ML-DFT (r2SCAN) predicts that YPa6O8 (Fm-3m, No. 225) has a figure of merit ρ0λ of 23.1 ×10⁻¹⁶ Ω m².
ML-DFT (r2SCAN) gives Sr3CuAl5 (P-62m, No. 189) a figure of merit ρ0λ of 21.5 ×10⁻¹⁶ Ω m².
ML-DFT (r2SCAN) gives RuGa3In2 (Pmc21) a figure of merit ρ0λ of 21.7 ×10⁻¹⁶ Ω m².
ML-DFT (r2SCAN) gives CoCu2Au2 (C2/m) a figure of merit ρ0λ of 12.7 ×10⁻¹⁶ Ω m².
ML-DFT (r2SCAN) gives La8Sc (I4/mmm, No. 139) a figure of merit ρ0λ of 15.6 ×10⁻¹⁶ Ω m².
ML-DFT (r2SCAN) gives V4WNb5 (P4/mmm, No. 123) a figure of merit ρ0λ of 7.1 ×10⁻¹⁶ Ω m².
ML-DFT (r2SCAN) gives Zr13Cu2Sn4Bi7 (Pm-3) a figure of merit ρ0λ of 29.5 ×10⁻¹⁶ Ω m².
ML-DFT (r2SCAN) gives TiV3P2 (P2/m) a figure of merit ρ0λ of 17.5 ×10⁻¹⁶ Ω m².
ML-DFT (r2SCAN) predicts that Y2Co12P7 (Pm, No. 6) has a figure of merit ρ0λ of 48.2 ×10⁻¹⁶ Ω m².
ML-DFT (r2SCAN) gives Sr2La3Al15Au5 (P-42m, No. 111) a figure of merit ρ0λ of 26.5 ×10⁻¹⁶ Ω m².
ML-DFT (r2SCAN) predicts that Ba3Pt4Bi4 (Immm, No. 71) has a figure of merit ρ0λ of 28.2 ×10⁻¹⁶ Ω m².
ML-DFT (r2SCAN) predicts that InTi4N5 (C2, No. 5) has a figure of merit ρ0λ of 16.5 ×10⁻¹⁶ Ω m².
ML-DFT (r2SCAN) predicts that LaPt5Si2 (Immm, No. 71) has a figure of merit ρ0λ of 18.9 ×10⁻¹⁶ Ω m².
ML-DFT (r2SCAN) gives ZrRh2As2 (C2/c, No. 15) a figure of merit ρ0λ of 24.6 ×10⁻¹⁶ Ω m².
ML-DFT (r2SCAN) gives Ca2Au2AlGa3 (Cm, No. 8) a figure of merit ρ0λ of 18.5 ×10⁻¹⁶ Ω m².
ML-r2SCAN+U gives Sr2GeRhO6 (I4/m) a figure of merit ρ0λ of 35.7 ×10⁻¹⁶ Ω m².
ML-DFT (r2SCAN) gives Ba3CaLa3YMo4 (P-3, No. 147) a figure of merit ρ0λ of 38.7 ×10⁻¹⁶ Ω m².
ML-DFT (r2SCAN) predicts that Ho8Be7SiB28O4 (Cmmm) has a figure of merit ρ0λ of 32.9 ×10⁻¹⁶ Ω m².
ML-DFT (r2SCAN) predicts that Ca2MgAu4Si3 (P-4m2, No. 115) has a figure of merit ρ0λ of 14.1 ×10⁻¹⁶ Ω m².
ML-r2SCAN+rVV10 gives Cs2Cu2MnS4 (C2/m) a figure of merit ρ0λ of 51.1 ×10⁻¹⁶ Ω m².
ML-DFT (r2SCAN) gives LiLaPd12Rh10 (Pm-3m, No. 221) a figure of merit ρ0λ of 9.7 ×10⁻¹⁶ Ω m².
ML-DFT (r2SCAN) predicts that Sc3Mn4Al4NiIr4 (Pc) has a figure of merit ρ0λ of 32.1 ×10⁻¹⁶ Ω m².
ML-DFT (r2SCAN) gives Ba2Pd4GaSn3 (P-4m2, No. 115) a figure of merit ρ0λ of 15.1 ×10⁻¹⁶ Ω m².
ML-DFT (r2SCAN) gives Ba2Ni9Pd (Cmmm) a figure of merit ρ0λ of 15.8 ×10⁻¹⁶ Ω m².